Mg24HgZn4Ni3O32 [I4/mmm] was studied in ML-r2SCAN+U, where its electronic permittivity equals 3.6.

La2In2Te3Se3 [P2/c] was studied in ML-HSE06, where its electronic permittivity equals 7.8.

Within ML-r2SCAN, Rb2Ba2O3 [C2/m] is found to have an electronic permittivity by r2SCAN of 3.4.

CaCd3S4 [P-43m] was studied in ML-r2SCAN, where its electronic permittivity equals 4.8.

C10H14CdN8O2 [P-1] was studied in ML-HSE06, where its electronic permittivity equals 2.6.

Within ML-HSE06, BaCaPdO3 [Imm2] is found to have an electronic permittivity of 4.7.

Within ML-r2SCAN+U and HSE06, Y2MgCrO6 [P2] is found to have an electronic permittivity of 4.5.

Within ML-HSE06, CdIn2SiAs4 [I-42m] is found to have an electronic permittivity of 11.

Within ML-r2SCAN, RbZnIn2P3 [Ama2] is found to have an electronic permittivity by r2SCAN of 9.

Within ML-r2SCAN, La2Y14Si7SnS40 [P21/c] is found to have an electronic permittivity by r2SCAN of 6.5.

NaLa2HO3 [Pm] was studied in ML-r2SCAN, where its electronic permittivity equals 4.1.

Co2V3W(PO4)6 [P-1] was studied in ML-HSE06, where its electronic permittivity equals 3.4.

Within ML-r2SCAN, SrGeP2 [Pca21] is found to have an electronic permittivity of 9.

Within ML-r2SCAN, B2S2(CN2) [P-3m1] is found to have an electronic permittivity by r2SCAN of 4.2.

Within ML-r2SCAN, Ba3CoGe2O6 [P212121] is found to have an electronic permittivity by r2SCAN of 4.3.

MnIn2O5 [Pnma] was studied in ML-r2SCAN, where its electronic permittivity equals 6.2.

Ba2Zn2P2O [C2/m] was studied in ML-r2SCAN, where its electronic permittivity by r2SCAN equals 7.8.

K2HI [Fm-3m] was studied in ML-HSE06, where its electronic permittivity equals 2.9.

Within ML-HSE06, YScZrO5 [P1] is found to have an electronic permittivity of 3.9.

Within ML-r2SCAN, K2La2Zr3O10 [P21/c] is found to have an electronic permittivity by r2SCAN of 3.9.

Within ML-PBE0, Li2Mg3Be3ZnO8 [Fdd2] is found to have an electronic permittivity of 2.9.

Within ML-r2SCAN, SrCr9Cd2S16 [Cmc21] is found to have an electronic permittivity by r2SCAN of 10.

Within ML-HSE06, Tl2SiTe4 [P21/c] is found to have an electronic permittivity of 10.

Co2OF8 [C2/m] was studied in ML-HSE06, where its electronic permittivity equals 3.4.

Within ML-r2SCAN and r2SCAN+rVV10, Ge4TeS3 [P-1] is found to have an electronic permittivity of 13.

Ba2Ga2O5 [Ima2] was studied in ML-HSE06, where its electronic permittivity equals 3.7.

Within ML-HSE06, HgCd2S3 [Cmc21] is found to have an electronic permittivity of 5.8.

Within ML-HSE06, Sc2NiCoO6 [R-3] is found to have an electronic permittivity of 7.1.

LaBaRuO6 [P312] was studied in ML-r2SCAN+U and HSE06, where its electronic permittivity equals 5.6.

SrGeN2 [Pbca] was studied in ML-r2SCAN, where its electronic permittivity by r2SCAN equals 5.2.

LaB7C3N4 [P63/m] was studied in ML-r2SCAN, where its electronic permittivity by r2SCAN equals 6.7.

Mg3MnTe4 [I-42m] was studied in ML-HSE06, on the structure from r2SCAN, where its electronic permittivity equals 5.2.